Estimates for ideal, clean interfaces

TaGe2(0001) on a ThSe(100) substrate
functional: ML-predicted r2SCAN+rVV10
W_sep: 2.01 J m⁻²

Pt3Si(110) on a Ta2N(11-2-1) substrate
functional: ML-predicted r2SCAN+rVV10
W_sep: 4.17 J m⁻²

Hf(10-10) on an Ag2GeS3(100) substrate
functional: ML-predicted r2SCAN+rVV10
remark: this method failed a lab check: work of separation
W_sep: 2.94 J m⁻²

LiGa(100) on a V2GaC(0001) substrate
functional: ML-predicted r2SCAN+rVV10
W_sep: 2.89 J m⁻²

CuGaS2(101) on a ZnF2(100) substrate
functional: ML-predicted r2SCAN+rVV10
W_sep: 0.91 J m⁻²

Ni2Si(100) on a SiTe2(10-10) substrate
functional: ML-predicted r2SCAN+rVV10
W_sep: 2.68 J m⁻²

PtGe2(110) on a CaMg2Bi2(0001) substrate
functional: ML-predicted r2SCAN+rVV10
remark: this method failed a lab check: work of separation
W_sep: 1.02 J m⁻²

CuTe(001) on an AuSn4(001) substrate
functional: ML-predicted r2SCAN+rVV10
W_sep: 0.43 J m⁻²

Ta2N(10-10) on a PrMg(110) substrate
functional: ML-predicted r2SCAN+rVV10
W_sep: 2.74 J m⁻²

MgF2(100) on a CaMgC2O6(10-14) substrate
functional: ML-predicted r2SCAN+rVV10
W_sep: 0.86 J m⁻²

hexagonal C(0001) on a Bi2Te2S(0001) substrate
functional: ML-predicted r2SCAN+rVV10
remark: this method failed a lab check: work of separation
W_sep: 0.3 J m⁻²

P63/mmc Mo2GaC(10-12) on Pnma TlF3(010)
functional: ML-predicted r2SCAN+rVV10
remark: this method failed a lab check: work of separation
W_sep: 2.96 J m⁻²

Ni3C(01-12) on a HfB12(111) substrate
functional: ML-predicted r2SCAN+rVV10
W_sep: 5.11 J m⁻²

Rh(100) on a NbIr(110) substrate
functional: ML-predicted r2SCAN+rVV10
W_sep: 5.66 J m⁻²

P4/mmm FeNi(101) on Pm-3n Nb3Sn(111)
functional: ML-predicted r2SCAN+rVV10
W_sep: 3.49 J m⁻²

Nb3Te(111) on a TlInS2(0001) substrate
functional: ML-predicted r2SCAN+rVV10
remark: this method failed a lab check: work of separation
W_sep: 1.52 J m⁻²

Fm-3m ZrO2(111) on P63/m Ba4Ta2O9(0001)
functional: ML-predicted r2SCAN+rVV10
W_sep: 0.4 J m⁻²

Au(111) on top of WSi-terminated W5Si3(110) (W5Si3 structure)
functional: ML-predicted r2SCAN+rVV10
remark: this method has passed no lab check, and failed one on pairs that react
W_sep: 3.4 J m⁻²

CuAu(101) on top of N-terminated Ti3AlN(111) (antiperovskite structure)
functional: ML-predicted r2SCAN+rVV10
remark: this method has passed no lab check, and failed one on pairs that react
W_sep: 2.44 J m⁻²

Ru(0001) on an AuSn4(110) substrate
functional: ML-predicted r2SCAN+rVV10
W_sep: 2.62 J m⁻²

PtSi(100) on a WSi2(101) substrate
functional: ML-predicted r2SCAN+rVV10
W_sep: 3.1 J m⁻²

YSi(001) on a TiC(100) substrate
functional: ML-predicted r2SCAN+rVV10
W_sep: 1.94 J m⁻²

K(110) on top of Ti-terminated CaTiO3(010) (orthorhombic perovskite structure)
functional: ML-predicted r2SCAN+rVV10
remark: this method failed a lab check: a work of adhesion's change between two substrates
W_sep: 0.99 J m⁻²

CuAl2(101) on a ZrPtGe(100) substrate
functional: ML-predicted r2SCAN+rVV10
W_sep: 3.35 J m⁻²

TiB(210) on a SrCaGe(001) substrate
functional: ML-predicted r2SCAN+rVV10
remark: this method failed a lab check: work of separation
W_sep: 1.83 J m⁻²

V(110) on an YGe(111) substrate
functional: ML-predicted r2SCAN+rVV10
W_sep: 3.02 J m⁻²

PrCd(110) on a TiW(111) [bcc (111)] substrate
functional: ML-predicted r2SCAN+rVV10
W_sep: 3.02 J m⁻²

In4Se3(010) on a Ba2SnO4(001) substrate
functional: ML-predicted r2SCAN+rVV10
W_sep: 0.4 J m⁻²

Nb3Al2C(100) on a ZrC(100) substrate
functional: ML-predicted r2SCAN+rVV10
W_sep: 2.84 J m⁻²

Zr3Te(110) on an Au(110) substrate
functional: ML-predicted r2SCAN+rVV10
W_sep: 4.36 J m⁻²

Al3Sc(111) on top of Hf-terminated HfB2(0001) (aluminium diboride structure)
functional: ML-predicted r2SCAN+rVV10
remark: this method has passed no lab check, and failed one on pairs that react
W_sep: 3.65 J m⁻²

Na(110) on a Zr2InN(0001) substrate
functional: ML-predicted r2SCAN+rVV10
W_sep: 1.24 J m⁻²